Surrogate-model predictions

ZrN (100) deposited on Ba2ZnSb2 (010); ML-r²SCAN+rVV10 (remark: this method failed a lab check: work of separation); work of separation W_sep: 0.86 J/m²
Ni(001) on LaOBr(001) (matlockite structure); ML-r²SCAN+rVV10 (remark: this method failed a lab check: a work of adhesion's change between two substrates); work of separation W_sep: 0.66 J/m²
Cu3Al (021) deposited on YCu5 (10-10); ML-r²SCAN+rVV10; work of separation W_sep: 3.04 J/m²
RuO2 (100) deposited on NbRuSb (110); ML-r²SCAN+rVV10 (remark: this method failed a lab check: work of separation); work of separation W_sep: 3.21 J/m²
PtSn (10-11) deposited on Pd (110); ML-r²SCAN+rVV10; work of separation W_sep: 3.42 J/m²
Hf2Ge (112) deposited on YB12 (111); ML-r²SCAN+rVV10; work of separation W_sep: 4.86 J/m²
MoC (10-10) deposited on Ca3WO6 (001); ML-r²SCAN+rVV10 (remark: this method failed a lab check: work of separation); work of separation W_sep: 1.73 J/m²
body-centered cubic W (100) deposited on RbDyO2 (10-14); ML-r²SCAN+rVV10 (remark: this method failed a lab check: work of separation); work of separation W_sep: 1.71 J/m²
ErMg (110) deposited on Lu2WO6 (100); ML-r²SCAN+rVV10 (remark: this method failed a lab check: work of separation); work of separation W_sep: 2.49 J/m²
rock-salt NbN (100) deposited on YNiSb (100); ML-r²SCAN+rVV10 (remark: this method failed a lab check: work of separation); work of separation W_sep: 1.88 J/m²
Ti3SiC2 (0001) deposited on CdBr2 (0001) [4H polytype]; ML-r²SCAN+rVV10 (remark: this method failed a lab check: work of separation); work of separation W_sep: 1.89 J/m²
SrMg2As2 (0001) deposited on Sr2NI (11-20); ML-r²SCAN+rVV10; work of separation W_sep: 0.86 J/m²